ML-r2SCAN+rVV10 predicts that 71HfO₂-22.6B₂O₃-6.5Ta₂O₅ glass (mol%) (remark: a learned potential made the glass) has an average cation coordination of 5.32.

ML-r2SCAN+rVV10 predicts that amorphous Ca66Ge34 oxide (remark: a learned potential made the glass) has an average cation coordination of 5.39.

ML-r2SCAN+rVV10 predicts that amorphous Mo56Si21W14Al9 oxide (remark: a learned potential made the glass) has an average cation coordination of 4.79.

ML-r2SCAN+rVV10 gives 43.9La₂O₃-28.8HfO₂-27.3ZrO₂ glass (mol%) (remark: a learned potential made the glass) an average cation coordination of 6.56.

ML-r2SCAN+rVV10 predicts that amorphous Hf60Nb16Ti14Al10 oxide (remark: a learned potential made the glass) has an average cation coordination of 6.08.

ML-r2SCAN+rVV10 gives amorphous Ca54Mg26P20 oxynitride with 22% N (remark: a learned potential made the glass) an average cation coordination of 5.09.

ML-r2SCAN+rVV10 predicts that amorphous Cr65P18Y17 oxide (remark: a learned potential made the glass) has an average cation coordination of 5.00.

ML-r2SCAN+rVV10 gives 43.2Al₂O₃-40SiO₂-16.8Y₂O₃ glass (mol%) (remark: a learned potential made the glass) an average cation coordination of 4.77.

ML-r2SCAN+rVV10 gives amorphous Ti55W39Ba6 oxide (remark: a learned potential made the glass) an average cation coordination of 5.51.

ML-r2SCAN+rVV10 gives 92.5SiO₂-7.5B₂O₃ glass (mol%) (remark: a learned potential made the glass) an average cation coordination of 3.86.

ML-r2SCAN+rVV10 gives amorphous Zn59Sn21Ga13Ge7 oxide (remark: a learned potential made the glass) an average cation coordination of 4.68.

ML-r2SCAN+rVV10 predicts that 44.3Y₂O₃-36.1GeO₂-10.7Lu₂O₃-9P₂O₅ glass (mol%) (remark: a learned potential made the glass) has an average cation coordination of 5.77.